ML estimates for known or invented materials (not calculations)

ML-r2SCAN+rVV10 predicts that the hexagonal WC(10-10)/cubic TaN(100) interface (remark: this method failed a lab check) has a work of separation of 4.29 J/m^2.